Estimated by a model fitted to DFT

Within surrogate r2SCAN+rVV10, I4/mcm Mo5Ge3(100) on Pm-3n V3Ge(100) is found to have a work of separation per unit area of 3.6 J/m2.
Im-3m Fe(100) on Fd-3m Mg2GeO4(110) was studied in surrogate r2SCAN+rVV10 (remark: this method failed a lab check: work of separation), where its work of separation per unit area equals 2 J/m2.
Within surrogate r2SCAN+rVV10, Pm-3n Nb3Te(100) on P4/mmm CoPt(001) is found to have a work of separation per unit area of 4.3 J/m2.
Within surrogate r2SCAN+rVV10, Cd(0001) deposited on C-terminated Ti<sub>3</sub>AlC(111) (antiperovskite type) (remark: this method has passed no lab check, and failed one on pairs that react) is found to have an interface separation energy of 1.9 J/m2.
Within surrogate r2SCAN+rVV10, rhombohedral AgScO<sub>2</sub>(0001) with a fluorite-type NiSi<sub>2</sub>(111) overlayer (remark: this method failed a lab check: work of separation) is found to have a work of separation per unit area of 2 J/m2.
Within surrogate r2SCAN+rVV10, rhombohedral Ca<sub>2</sub>PI(0001) with a fcc Pb(110) overlayer (remark: this method failed a lab check: work of separation) is found to have a work of separation per unit area of 0.2 J/m2.
Pt(111) on B-ended NbB2(0001) (aluminium diboride structure) was studied in surrogate r2SCAN+rVV10 (remark: this method has passed no lab check, and failed one on pairs that react), where its interface separation energy equals 4 J/m2.
Within surrogate r2SCAN+rVV10, hexagonal TaSi<sub>2</sub>(10-10) with a tetragonal WSi<sub>2</sub>(101) overlayer is found to have a work of separation per unit area of 3.4 J/m2.
Within surrogate r2SCAN+rVV10, Ca(001) deposited on NaF(001) (rock salt type) (remark: this method failed a lab check: a work of adhesion's change between two substrates) is found to have an interface separation energy of 0.4 J/m2.
cubic BAs(110) with an α-Ti<sub>2</sub>Se(010) overlayer was studied in surrogate r2SCAN+rVV10 (remark: this method failed a lab check: work of separation), where its work of separation per unit area equals 2.2 J/m2.
Sn(100) deposited on B-terminated TaB<sub>2</sub>(0001) (aluminium diboride type) was studied in surrogate r2SCAN+rVV10 (remark: this method has passed no lab check, and failed one on pairs that react), where its interface separation energy equals 1.5 J/m2.
cubic FeSi(100) with a cubic Ti<sub>2</sub>C(100) overlayer was studied in surrogate r2SCAN+rVV10 (remark: this method failed a lab check: work of separation), where its work of separation per unit area equals 4.5 J/m2.
Within surrogate r2SCAN+rVV10, Pm-3m PrCd(110) on Cmcm Fe3Al2Si4(021) is found to have a work of separation per unit area of 2.6 J/m2.
trigonal Si<sub>3</sub>N<sub>4</sub>(10-10) with a fcc Rh(110) overlayer was studied in surrogate r2SCAN+rVV10 (remark: this method failed a lab check: work of separation), where its work of separation per unit area equals 2.8 J/m2.
Within surrogate r2SCAN+rVV10, rhombohedral Sr<sub>2</sub>NBr(0001) with an orthorhombic Mo<sub>2</sub>C(101) overlayer (remark: this method failed a lab check: work of separation) is found to have a work of separation per unit area of 0.7 J/m2.
Within surrogate r2SCAN+rVV10, cubic Li<sub>2</sub>Te(110) with a cubic Fe(110) overlayer (remark: this method failed a lab check: work of separation) is found to have a work of separation per unit area of 1.1 J/m2.
cubic Na<sub>2</sub>S(111) with a cubic YP(100) overlayer was studied in surrogate r2SCAN+rVV10 (remark: this method failed a lab check: work of separation), where its work of separation per unit area equals 0.5 J/m2.
I4/mmm WSi2(110) on Cmcm CaAg(111) was studied in surrogate r2SCAN+rVV10, where its work of separation per unit area equals 2.1 J/m2.
Pm-3m TiTc(100) on I41/amd MoB(001) was studied in surrogate r2SCAN+rVV10, where its work of separation per unit area equals 5.9 J/m2.
Fm-3m Pt(100) on P4/mmm FePt(001) was studied in surrogate r2SCAN+rVV10, where its work of separation per unit area equals 6.6 J/m2.
R-3 Pd20Te7(11-20) on P-3m1 NiTe2(0001) was studied in surrogate r2SCAN+rVV10, where its work of separation per unit area equals 1.3 J/m2.
I-42d CuGaSe2(110) on I-42d ZnGeP2(110) was studied in surrogate r2SCAN+rVV10, where its work of separation per unit area equals 1.6 J/m2.
PbFCl-type LaSF(001) with a monoclinic CoGe(001) overlayer was studied in surrogate r2SCAN+rVV10 (remark: this method failed a lab check: work of separation), where its work of separation per unit area equals 1.6 J/m2.
Hf(0001) on OsB2(110) (ruthenium diboride structure) was studied in surrogate r2SCAN+rVV10 (remark: this method has passed no lab check, and failed one on pairs that react), where its interface separation energy equals 5.3 J/m2.